Estimated by a model fitted to DFT

Task: estimate the ML-estimated HSE06 result for the (C_N–Cu_i) defect complex in wurtzite GaN (space group P63mc, hexagonal).
Answer: binding energy of the complex (> 0 is attractive) for Fermi energy at the valence band edge 0.49 eV

Q: What does ML-HSE06 give for the (F_O–Si_O) defect complex in beta-Ga2O3?
A: The binding energy of the complex (> 0 is attractive) for (F_O–Si_O) (q = +3) from F_O (q = +1) + Si_O (q = +2) is -0.3 eV.

Task: estimate the ML-HSE06 result for Hf on Ce's site next to Sb on Ce's site in ceria (CeO2) (space group Fm-3m).
Answer: binding energy of the complex (> 0 is attractive) for (Hf_Ce–Sb_Ce) (q = +1) from Hf_Ce (q = 0) + Sb_Ce (q = +1) 0.25 eV

Task: estimate the ML-estimated HSE06 result for the (Ag_Hf–Nb_Hf) defect complex in monoclinic HfO2 (space group P21/c, monoclinic).
Answer: binding energy of the complex (> 0 is attractive) for neutral defects 3.29 eV

Q: What does ML-estimated HSE06 give for the (Al_In–Li_In) defect complex in cubic In2O3?
A: The binding energy of the complex (> 0 is attractive) for Fermi energy at mid-gap is 0.21 eV.

Q: What does ML-estimated HSE06 give for the (F_S–Nb_Mo) defect complex in molybdenite (MoS2) (space group P63/mmc, hexagonal)?
A: The binding energy of the complex (> 0 is attractive) for (F_S–Nb_Mo) (q = 0) from F_S (q = +1) + Nb_Mo (q = -1) is 0.79 eV.

Q: What does estimated HSE06 give for the (C_Si–Pd_C) defect complex in 4H-SiC?
A: The binding energy of the complex (> 0 is attractive) for (C_Si–Pd_C) (q = +1) from C_Si (q = 0) + Pd_C (q = +1) is 2.34 eV.

Task: estimate the surrogate HSE06 result for the (B_Mg–Fe_Mg) defect complex in rock-salt MgO.
Answer: binding energy of the complex (> 0 is attractive) for (B_Mg–Fe_Mg) (q = +3) from B_Mg (q = +1) + Fe_Mg (q = +2) 0.08 eV

Q: What does estimated HSE06 give for the (Ga_Si–Ti_Si) defect complex in zircon-type HfSiO4?
A: The binding energy of the complex (> 0 is attractive) for (Ga_Si–Ti_Si) (q = +1) from Ga_Si (q = +1) + Ti_Si (q = 0) is 0.27 eV.

Task: estimate the ML-predicted HSE06 result for the (La_Sn–W_Sn) defect complex in tetragonal rutile SnO2.
Answer: binding energy of the complex (> 0 is attractive) for (La_Sn–W_Sn) (q = +1) from La_Sn (q = -1) + W_Sn (q = +2) 1.28 eV

Task: estimate the ML-predicted HSE06 result for the (Re_Be–V_O) defect complex in wurtzite BeO (space group P63mc, hexagonal).
Answer: binding energy of the complex (> 0 is attractive) for (Re_Be–V_O) (q = -1) from Re_Be (q = -1) + V_O (q = 0) 3.59 eV

Q: What does surrogate HSE06 give for the (P_Te–Cr_i) defect complex in cubic ZnTe?
A: The binding energy of the complex (> 0 is attractive) for (P_Te–Cr_i) (q = -1) from P_Te (q = -1) + Cr_i (q = 0) is 0.22 eV.

Task: estimate the ML-predicted HSE06 result for the (C_i–N_i) defect complex in diamond-cubic Ge (space group Fd-3m, cubic).
Answer: binding energy of the complex (> 0 is attractive) for (C_i–N_i) (q = -1) from C_i (q = 0) + N_i (q = -1) 2.51 eV

Task: estimate the ML-HSE06 result for Ag on Si's site next to interstitial K in α-quartz SiO2 (space group P3221).
Answer: binding energy of the complex (> 0 is attractive) for (Ag_Si–K_i) (q = 0) from Ag_Si (q = -1) + K_i (q = +1) 2.26 eV

Task: estimate the surrogate HSE06 result for the (Be_Al–V_O) defect complex in α-Al2O3 (space group R-3c, rhombohedral).
Answer: binding energy of the complex (> 0 is attractive) for (Be_Al–V_O) (q = 0) from Be_Al (q = -1) + V_O (q = +1) 1.09 eV

Q: What does surrogate HSE06 give for the (C_O–Cl_i) defect complex in cuprite Cu2O?
A: The binding energy of the complex (> 0 is attractive) for (C_O–Cl_i) (q = 0) from C_O (q = 0) + Cl_i (q = 0) is 1.61 eV.

Task: estimate the ML-estimated HSE06 result for the (C_O–Si_Zr) defect complex in monoclinic ordered Hf0.5Zr0.5O2 (space group Pc, monoclinic) (ordered alloy).
Answer: binding energy of the complex (> 0 is attractive) for (C_O–Si_Zr) (q = +2) from C_O (q = +2) + Si_Zr (q = 0) 2.7 eV

Task: estimate the ML-predicted HSE06 result for Cl on C's site next to Mg on C's site in C (space group Fd-3m).
Answer: binding energy of the complex (> 0 is attractive) for Fermi energy at mid-gap 5.42 eV

Task: estimate the ML-estimated HSE06 result for Hf on Si's site next to I on N's site in beta-Si3N4 (space group P63/m).
Answer: binding energy of the complex (> 0 is attractive) for Fermi energy at the valence band edge 0.52 eV

Task: estimate the surrogate HSE06 result for N replacing As adjacent to vanadium in an interstitial position in cubic GaAs.
Answer: binding energy of the complex (> 0 is attractive) for neutral defects 0.5 eV

Q: What does ML-predicted HSE06 give for the (La_B–Y_B) defect complex in h-BN (space group P63/mmc, hexagonal)?
A: The binding energy of the complex (> 0 is attractive) for (La_B–Y_B) (q = 0) from La_B (q = 0) + Y_B (q = 0) is 0.75 eV.

Task: estimate the ML-predicted HSE06 result for the (Nb_Al–S_N) defect complex in 2H-AlN.
Answer: binding energy of the complex (> 0 is attractive) for (Nb_Al–S_N) (q = 0) from Nb_Al (q = 0) + S_N (q = 0) 1.24 eV

Q: What does estimated HSE06 give for Ga on O's site next to Mg on Ge's site in rutile GeO2 (space group P42/mnm)?
A: The binding energy of the complex (> 0 is attractive) for neutral defects is 4.38 eV.

Task: estimate the ML-HSE06 result for the (Be_i–Be_i) defect complex in antiferrodistortive SrTiO3.
Answer: binding energy of the complex (> 0 is attractive) for neutral defects -0.07 eV